Throughout this document, values are a machine-learned model's estimates of what the named functional would produce, not calculations or measurements. Some random noise has been added.

Within estimated r2SCAN, the segregation energy for an extra vanadium atom between lattice sites at the interface between Hf3Si2 and Si(001) (remark: an idealized interface) comes to -2.4 eV.
The estimated r2SCAN value of the dopant segregation energy (positive if the dopant prefers the semiconductor interior to every interface site) for the Cr_i defect placed at the CoSi2 (fluorite type)-on-Si(111) interface (remark: an idealized interface) is -2.55 eV.
For Mg substituting for Ge at the interface of Lu3Si5 on Ge(001) (remark: an idealized interface), we find the estimated r2SCAN dopant segregation energy (positive if the dopant prefers the semiconductor interior to every interface site) to be -2.6 eV.
Property: segregation energy (best interface site versus semiconductor bulk, negative values favour pile-up); system: the Bi_Si substitutional defect at the junction of HfGe2 (C49) and Si(110) (remark: an idealized interface); estimated r2SCAN value: -1.2 eV.
Turning to Be on the Si sublattice sitting between the NiGe film and the Si(001) surface (remark: an idealized interface), the estimated r2SCAN best-site segregation energy (interface minus semiconductor interior) amounts to about -1.2 eV.
For the VB/Ge(001) heterointerface hosting the As-on-Ge substitution (remark: an idealized interface), the estimated r2SCAN segregation energy (dopant energy at the best interface site minus that inside the semiconductor) is about -1.5 eV.
Note that the estimated r2SCAN segregation energy (minimum dopant energy over interface sites minus its energy within the semiconductor) for V3Si on Ge(110) with the Te-on-Ge substitution at the interface (remark: an idealized interface) is about -1.90 eV.
The estimated r2SCAN segregation energy for an interface between Fe3Si and SiGe(110) containing substitutional C (remark: an idealized interface) is -0.2 eV.
For the bulk-to-interface transfer energy (dopant energy at the best interface site minus that in the semiconductor) for an interface between amorphous Ba0.8La0.2O1.1 and Si(001) containing the Se-on-Si substitution (remark: an idealized interface; a learned potential made the glass), the estimated r2SCAN value is about -2.0 eV.
Estimated interface segregation energy (lowest-energy interface site minus semiconductor bulk site) for the La5Si3 (relaxed from COD 1531377)/Si(001) interface with an interstitial Ru atom (remark: an idealized interface) (estimated r2SCAN): -2.20 eV.
Property: segregation energy per dopant atom; system: interstitial Co in the interfacial region of Ca/Si(110) (remark: an idealized interface); estimated r2SCAN value: -2.3 eV.
Method: estimated r2SCAN; property: segregation energy (minimum dopant energy over interface sites minus its energy within the semiconductor); structure: Mn at an interstitial site placed at the Mo3Ga-on-Si(001) interface (remark: an idealized interface); value: about -2.33 eV.
[estimated r2SCAN] The interfacial dopant segregation energy for Rh (fcc) on Si(001) with a single As atom replacing Si at the interface (remark: an idealized interface) is about -1.30 eV.
Estimated segregation energy for Sn substituting for Si at the junction of MnSi (FeSi type) and SiGe(001) (remark: an idealized interface) (estimated r2SCAN): -0.3 eV.
Estimated r2SCAN predicts the bulk-to-interface transfer energy (dopant energy at the best interface site minus that in the semiconductor) for one Al atom in place of a host Si atom in the interfacial region of Gd5Si3/Si(111) (remark: an idealized interface) to be -1.3 eV.
Estimated r2SCAN predicts the interface segregation energy (lowest-energy interface site minus semiconductor bulk site) for an interstitial Fe atom in the interfacial region of Ta (bcc)/Si(110) (remark: an idealized interface) to be -2.80 eV.
Within the estimated r2SCAN approximation, the segregation energy (best interface site versus semiconductor bulk, negative values favour pile-up) for substitutional Mg on the Si site in the interfacial region of CoSi (FeSi type)/Si(111) (remark: an idealized interface) takes the value -3.21 eV.
